Machine-learning estimates, not calculations

The nitrogen–selenium complex (N_O–Se_O) in α-quartz silica (P3221) was studied in ML-predicted HSE06, where its binding energy (N_O^{×} + Se_O^{•} -> (N_O–Se_O)^{•}, isolated defects minus complex) equals 1.76 eV. Within surrogate HSE06, Li on Ga's site next to Mg on Zn's site in InGaZnO4 (P2/m) (an ordered alloy) is found to have a binding energy (Fermi energy at the valence band edge, isolated defects minus complex) of 0.02 eV. Within ML-HSE06, the hydrogen–lithium complex (H_i–Li_i) in diamond cubic silicon is found to have a binding energy (neutral defects, isolated defects minus complex) of 1.59 eV. Within estimated HSE06, Sr on Al's site next to interstitial vanadium (V, which isn't a vacancy) in alpha-Al2O3 (R-3c) is found to have a binding energy (neutral defects, isolated defects minus complex) of 5.93 eV. Within surrogate HSE06, the chlorine–lanthanum complex (Cl_O–La_O) in hexagonal lanthanum oxide (P-3m1) is found to have a binding energy (Cl_O^{•} + La_O′ -> (Cl_O–La_O)^{×}, isolated defects minus complex) of 0.66 eV. Cl on N's site next to Y on Ga's site in wurtzite GaN (P63mc) was studied in ML-predicted HSE06, where its binding energy (neutral defects, isolated defects minus complex) equals 0.14 eV. Within ML-estimated HSE06, the sulfur–beryllium complex (S_C–Be_i) in 4H-silicon carbide is found to have a binding energy (Fermi energy at mid-gap, isolated defects minus complex) of -0.47 eV. The barium–lanthanum complex (Ba_Hf–La_Hf) in monoclinic hafnium oxide (P21/c) was studied in ML-predicted HSE06, where its binding energy (Ba_Hf^{×} + La_Hf^{×} -> (Ba_Hf–La_Hf)^{×}, isolated defects minus complex) equals 0.7 eV. Within surrogate HSE06, the palladium–potassium complex (Pd_Ge–K_i) in diamond-cubic germanium (Fd-3m) is found to have a binding energy (neutral defects, isolated defects minus complex) of 0.86 eV. Re on W's site next to interstitial Co in 2H-WS2 (P63/mmc) was studied in ML-estimated HSE06, where its binding energy (Re_W^{×} + Co_i^{×} -> (Re_W–Co_i)^{×}, isolated defects minus complex) equals 0.54 eV. Within estimated HSE06, the oxygen–tantalum complex (O_N–Ta_B) in h-boron nitride (P63/mmc) is found to have a binding energy (Fermi energy at mid-gap, isolated defects minus complex) of 1.13 eV. Within surrogate HSE06, the yttrium–vacancy complex (Y_Si–V_Si) in sinoite (disilicon dinitride oxide) is found to have a binding energy (Y_Si′ + V_Si′′′′ -> (Y_Si–V_Si)′′′′′, isolated defects minus complex) of -1.07 eV.